Estimated by a model fitted to DFT

Task: estimate the ML-predicted HSE06 result for Ag on Ge's site next to Ga on Si's site in SiGe, ordered as zinc blende (the real alloy is random).
Answer: binding energy (Fermi level at the conduction band's bottom) -0.32 eV

Q: What does estimated HSE06 give for a nearest-neighbor pair of P on the Zn site and Ga on the Zn site in InGaZnO4 (space group P2/m) (an ordered alloy) (remark: shallow levels aren't counted)?
A: The (+4/+2) level measured from the valence band maximum is 1.96 eV.

Task: estimate the ML-estimated HSE06 result for interstitial K next to interstitial O in cubic BAs (space group F-43m).
Answer: binding energy (attraction positive) for K_i(+1) + O_i(0) → K_i–O_i(+1) 0.43 eV

Task: estimate the ML-r2SCAN result for interstitial Sb diffusion in ZnS (space group F-43m) (zinc-blende, charge -1).
Answer: migration barrier 0.82 eV

Q: What does surrogate HSE06 give for a N vacancy paired with a missing N atom in 2H-AlN (remark: shallow levels aren't counted)?
A: The -1/-2 level, VBM-referenced is 5.06 eV.

Q: What does ML-HSE06 give for Na on Hf's site next to Si on Hf's site in m-HfO2?
A: The binding energy for Na_Hf(-3) + Si_Hf(0) → Na_Hf–Si_Hf(-3) is 1.05 eV.

Task: estimate the surrogate HSE06 result for the Si-on-Y substitution with the C interstitial as its nearest neighbour in cubic Y2O3 (space group Ia-3).
Answer: energy released by the reaction Si_Y(+1) + C_i(+4) → Si_Y–C_i(+5) 0.82 eV

Task: estimate the ML-predicted HSE06 result for the C vacancy beside B on the C site in diamond (C).
Answer: energy lowering upon pairing, B_C(-1) + v_C(+1) → B_C–v_C(0) 3.13 eV

Task: estimate the ML-predicted HSE06 result for a complex of Hf on the W site and Si in place of one W atom in 2H-WS2 (space group P63/mmc).
Answer: binding energy (positive if they attract) (Hf_W(-2) + Si_W(-1) → Hf_W–Si_W(-3)) -0.63 eV

Q: What does ML-predicted HSE06 give for Ga on Hf's site next to interstitial Cl in hafnon, HfSiO4?
A: The complex binding energy for total charge +1 is 1.77 eV.

Task: estimate the ML-estimated HSE06 result for a single S atom replacing N and an interstitial Li atom on neighbouring sites in cubic BN.
Answer: binding energy for E_F pinned at mid-gap -0.92 eV

Task: estimate the surrogate HSE06 result for Se replacing a P atom paired with a missing Ga atom in zinc-blende GaP (space group F-43m).
Answer: binding energy (positive if they attract) (between neutral defects) 2.78 eV

Task: estimate the ML-estimated HSE06 result for Sn on Si's site next to Y on Si's site in quartz (SiO2) (space group P3221).
Answer: binding energy of the -2 complex -0.99 eV

Task: estimate the estimated HSE06 result for the nearest-neighbour pair of Te substituting for C and substitutional Ge on the Si site in 4H-SiC (space group P63mc) (remark: shallow levels aren't counted).
Answer: +2/0 level relative to the VBM 2.38 eV

Task: estimate the ML-predicted HSE06 result for mobile interstitial Lu in charge state +3 in ZrO2 (tetragonal).
Answer: hopping barrier for long-range diffusion 2.32 eV

Task: estimate the estimated HSE06 result for a Nb_Al substitution next to substitutional Si on the Al sublattice in α-Al2O3.
Answer: binding energy of the 0 complex 0.92 eV

Task: estimate the ML-HSE06 result for substitutional cadmium on the silicon sublattice paired with titanium in place of one silicon atom in ZrSiO4 (space group I41/amd) (remark: shallow levels aren't counted).
Answer: -2/-3 thermodynamic level (from VBM) 5.78 eV

Task: estimate the estimated HSE06 result for Ca on the Ga sublattice and one Si atom in place of a host Ga atom side by side in cubic GaAs.
Answer: binding energy (Fermi level at mid-gap) 0.38 eV

Q: What does estimated HSE06 give for Zn on Sn's site next to interstitial Be in tetragonal rutile SnO2?
A: The binding energy (positive if they attract) (Zn_Sn(0) + Be_i(+2) → Zn_Sn–Be_i(+2)) is 0.89 eV.

Task: estimate the ML-estimated HSE06 result for N on Si's site next to interstitial Si in c-Si (remark: shallow levels aren't counted).
Answer: +1/-1 level relative to the VBM 0.66 eV

Q: What does estimated HSE06 give for substitutional Cu on the Zr sublattice beside substitutional Be on the Zr sublattice in HfZrO4 (space group Pc) (an ordered alloy)?
A: The fixed-charge binding energy (q = -4) is 0.03 eV.

Task: estimate the ML-estimated HSE06 result for a complex of F substituting for O and P substituting for O in bixbyite In2O3 (space group Ia-3).
Answer: binding energy (positive if they attract) (Fermi level at the host's own trapped hole's level) -1.28 eV

Task: estimate the ML-predicted HSE06 result for the La_Ga-V_Ga pair in wurtzite GaN (remark: shallow levels aren't counted).
Answer: ε(0/-1) referenced to the valence band edge 1.61 eV

Task: estimate the estimated HSE06 result for a single Ta atom replacing Mo adjacent to substitutional Ta on the Mo site in molybdenite (MoS2) (space group P63/mmc).
Answer: energy released by the reaction Ta_Mo(-1) + Ta_Mo(-1) + h⁺ → Ta_Mo–Ta_Mo(-1) -0.18 eV

Q: What does ML-estimated HSE06 give for Be on Cu's site next to interstitial Ni in cuprite Cu2O?
A: The equilibrium binding energy at mid-gap is 0.43 eV.

Task: estimate the ML-estimated r2SCAN result for substitutional As on the Ti sublattice diffusing with a Ti vacancy in TiC (space group Fm-3m) (rock-salt).
Answer: energy barrier for diffusion (excluding formation) 4.91 eV

Task: estimate the ML-HSE06 result for Cl on Te's site next to interstitial Ni in zinc-blende CdTe.
Answer: binding energy (positive if they attract) (Cl_Te(+1) + Ni_i(0) → Cl_Te–Ni_i(+1)) 0.22 eV

Task: estimate the ML-r2SCAN result for the B interstitial in the -1 charge state in bulk 2H-WSe2.
Answer: energy barrier for diffusion (excluding formation) 1.28 eV

Q: What does ML-estimated HSE06 give for the Hf_Ga-N_i complex in β-Ga2O3?
A: The fixed-charge binding energy for Hf_Ga(+1) + N_i(+1) → Hf_Ga–N_i(+2) is -0.35 eV.

Task: estimate the ML-estimated HSE06 result for a complex of silver on the lanthanum site and carbon replacing a lanthanum atom in hexagonal La2O3.
Answer: pair binding energy at total charge +1 0.96 eV

Task: estimate the surrogate HSE06 result for the Al_Mg-Zn_Mg pair in rock-salt MgO.
Answer: neutral complex dissociation energy 0.72 eV

Task: estimate the estimated HSE06 result for the nearest-neighbour pair of the Al_Ga substitutional defect and substitutional C on the As site in CuAu-I ordered InGaAs2 (space group P-4m2) (an ordered alloy).
Answer: E_B (neutral) 0.08 eV